- silver magnesium aluminum telluride AgMgAlTe3 (space group Cc), temperature: 300: ML-r²SCAN directionally averaged lattice thermal conductivity κ_l at 300 K for a monoisotopic composition (Peierls–Boltzmann equation, r2SCAN) 2.08 W m-1 K-1
- Si0.65B0.24Ba0.11O1.309N0.307 glass: ML-r²SCAN with HSE06's shift (remark: a learned potential made the glass; this method failed a lab check) estimated Tauc-plot optical bandgap 5.63 eV
- intermetallic NbRu2Cu2(104) surface (space group I4/mmm): ML-GGA-PBEsol specific surface energy 2.43 J/m^2
- manganese iron phosphide Mn4Fe2P3 (space group Amm2), (101) surface: ML-r²SCAN specific surface energy 1.50 J/m^2
- O9Se2Ta2 (space group P21/c), Se-on-Ta antisite defect: ML-r²SCAN with HSE06 band edges (remark: further charges may be stable) charge-state transition level (+1/0) referenced to the VBM 2.15 eV
- CrNb6O4 (space group I4mm), (110) surface: ML-r²SCAN WF 3.65 eV
- Ge29Se32S39 glass: ML-r²SCAN (remark: a learned potential made the glass) static relative permittivity ε_r 6.40
- BiGeO4 (space group Pnma): ML-r²SCAN directionally averaged lattice thermal conductivity κ_l at 300 K for a monoisotopic composition (Peierls–Boltzmann equation, r2SCAN) 3.20 W m-1 K-1